Machine-learning estimates, not calculations

Task: estimate the ML-estimated HSE06 result for the first-neighbour pair formed by a single Mn atom replacing Sr and Si on the Ti sublattice in tetragonal SrTiO3.
Answer: association energy for Mn_Sr(+1) + Si_Ti(0) → Mn_Sr–Si_Ti(+1) 0.01 eV

Task: estimate the ML-estimated HSE06 result for an empty Sb lattice site and a single Ni interstitial side by side in zinc-blende GaSb.
Answer: complex binding energy with E_F at mid-gap 0.78 eV

Q: What does ML-predicted HSE06 give for a Ge_Si substitution paired with a H_i interstitial in 4H-SiC?
A: The binding energy associated with Ge_Si(0) + H_i(+1) → Ge_Si–H_i(+1) is 0.14 eV.

Task: estimate the ML-estimated HSE06 result for the C_Si-Nb_Si pair in beta-Si3N4.
Answer: binding energy (positive if they attract) (between neutral defects) 0.99 eV

Task: estimate the ML-estimated HSE06 result for a complex of zirconium replacing a germanium atom and the oxygen vacancy in α-quartz GeO2.
Answer: binding energy (positive if they attract) (Fermi level at the conduction band's bottom) -0.45 eV

Q: What does surrogate HSE06 give for one Zn atom in place of a host Ga atom next to one O atom in an interstitial position in β-Ga2O3?
A: The association energy for Zn_Ga(-1) + O_i(+1) → Zn_Ga–O_i(0) is 0.82 eV.

Task: estimate the surrogate HSE06 result for Ag on Hf's site next to Sc on Hf's site in HfZrO4 (Pc) (an ordered alloy).
Answer: charge-conserving binding energy for Ag_Hf(+1) + Sc_Hf(0) → Ag_Hf–Sc_Hf(+1) 0.82 eV

Q: What does ML-estimated HSE06 give for the Ca_Ga-Se_As pair in CuAu-type InGaAs2 (an ordered alloy)?
A: The pair binding energy at total charge 0 is 0.6 eV.

Q: What does ML-predicted HSE06 give for a complex of C in place of one O atom and W substituting for Hf in monoclinic HfO2?
A: The binding energy (positive if they attract) (Fermi level at mid-gap) is 2.51 eV.

Q: What does surrogate HSE06 give for Cu on W's site next to P on Se's site in 2H-WSe2?
A: The binding energy (positive if they attract) (Cu_W(-1) + P_Se(-1) → Cu_W–P_Se(-2)) is -0.04 eV.

Task: estimate the ML-predicted HSE06 result for a single Na atom replacing Si in the first coordination shell of the Mg_Si substitutional defect in alpha-quartz SiO2 (P3221).
Answer: binding energy of the neutral pair 4.11 eV

Q: What does ML-estimated HSE06 give for Se at a site normally held by N in the first coordination shell of one Y atom in place of a host Al atom in wurtzite AlN (P63mc)?
A: The binding energy (positive if they attract) (Se_N(0) + Y_Al(0) + e⁻ → Se_N–Y_Al(-1)) is 0.32 eV.

Q: What does ML-estimated HSE06 give for the 1NN complex of the Ba-on-W substitution with the Ni_i defect in bulk 2H-WS2?
A: The binding energy (positive if they attract) (between neutral defects) is 1.17 eV.

Task: estimate the ML-estimated HSE06 result for Sr substituting for In and Ti on the Ga sublattice on neighbouring sites in crystalline InGaZnO4, with Ga and Zn ordered in rows.
Answer: binding energy (positive if they attract) (Fermi level at mid-gap) 0.4 eV

Task: estimate the ML-predicted HSE06 result for Sn on Ge's site next to Zn on Ge's site in α-Ge.
Answer: binding energy (Fermi level at the conduction band's bottom) -0.08 eV

Q: What does ML-estimated HSE06 give for substitutional I on the Se sublattice beside As in place of one Se atom in zinc-blende ZnSe?
A: The equilibrium binding energy at mid-gap is 0.41 eV.

Q: What does ML-estimated HSE06 give for the nearest-neighbour configuration of Ti on the Si sublattice and a vacancy on the Si sublattice in Si2N2O (Cmc21)?
A: The binding energy (attraction positive) for Ti_Si(-1) + v_Si(-4) → Ti_Si–v_Si(-5) is -1.19 eV.

Task: estimate the estimated HSE06 result for a single K interstitial next to In occupying one Be site in bromellite (BeO).
Answer: binding energy of the pair in charge state -2 1.46 eV

Q: What does ML-HSE06 give for a phosphorus atom occupying a sulfur site beside substitutional lutetium on the molybdenum sublattice in 2H-MoS2 (P63/mmc)?
A: The binding energy for Lu_Mo(-1) + P_S(-1) → Lu_Mo–P_S(-2) is -0.66 eV.

Q: What does surrogate HSE06 give for the Cl_i defect and the Cr interstitial on neighbouring sites in h-BN (P63/mmc)?
A: The binding energy (positive if they attract) (Cl_i(+1) + Cr_i(+1) → Cl_i–Cr_i(+2)) is -0.24 eV.

Task: estimate the ML-estimated HSE06 result for the V_Zr-Ni_i complex in baddeleyite (ZrO2).
Answer: binding energy (positive if they attract) (v_Zr(-1) + Ni_i(+2) → v_Zr–Ni_i(+1)) 3.01 eV

Task: estimate the ML-estimated HSE06 result for a nearest-neighbor pair of a F atom at an interstitial site and substitutional As on the Ga sublattice in zinc-blende GaAs (F-43m).
Answer: energy released by the reaction As_Ga(+1) + F_i(-1) → As_Ga–F_i(0) 0.48 eV

Task: estimate the ML-estimated HSE06 result for C on the La site beside an Al atom occupying a La site in hexagonal La2O3.
Answer: binding energy (attraction positive) for Al_La(0) + C_La(-3) → Al_La–C_La(-3) 0.55 eV

Q: What does surrogate HSE06 give for Hf on Zn's site next to Si on Zn's site in wurtzite ZnO?
A: The binding energy (positive if they attract) (Hf_Zn(+2) + Si_Zn(+2) + e⁻ → Hf_Zn–Si_Zn(+3)) is -1.28 eV.